Estimates, from a fitted model

Columns: ML-estimated forbidden gap [electron-volts]; ML-estimated static dielectric constant; ML-estimated Debye temperature [K]; ML-estimated formation enthalpy per atom [eV/atom]; ML-estimated highest phonon frequency [cm⁻¹]
Bi4 Br1 Nb1 O8 = 2.6 56 250 -1.66 760
Cs0.06K0.94SnP (P6_3mc) = 1.1 11 250 -0.45 310
Ge0.11Sn0.89S = 1.2 31 220 -0.48 310
Cr1 Ga1 S3 = 1.8 10 310 -0.92 430
Ag4 La4 Rb2 S9 = 2.5 15 230 -1.61 290
In7 K1 S11 = 2.2 16 240 -0.84 360
BaLi0.98Cu0.02Sb = 1.1 19 230 -1.03 320
K0.15Rb0.85HoSe2 = 3.1 11 220 -1.97 190
InP0.94Sb0.06 = 1.2 13 290 -0.33 320
Sn1.01In0.0094Rb0.0006Ga0.01Te = 0.25 150 200 -0.30 56
AsBS4 = 2.7 7.6 240 -0.30 700
La2Hf0.53Zr1.47O7 = 4.8 27 490 -3.87 770
AlAs0.02N0.98 = 5.7 9 930 -1.61 750
Fe4 O12 Y1 Zn3 = 1.3 28 570 -1.94 660
Zn0.18Hg0.82Se = 0.43 20 160 -0.31 210
Cd0.92Cu0.08O = 2.3 18 320 -1.25 450
Zn2Ta0.92Nb0.08N3 = 2.6 13 390 -0.68 830
Tm1.7Al0.3O3 = 5.9 12 420 -3.87 730
Si2.7Zr0.3N4 (Fd-3m) = 4.5 14 950 -1.23 1000
Eu1 S4 Ta1 = 1.4 17 230 -1.53 410
Cl6 K2 Pd1 Te2 Zn3 = 2.3 7.5 170 -1.28 360
CsYHg0.98Cd0.02Se3 (Cmcm) = 2.5 14 160 -1.41 230
Al1 Ga1 S3 = 3.4 9 330 -1.20 500
Cu2 Mn1 Se4 Si1 = 2.2 10 240 -0.52 410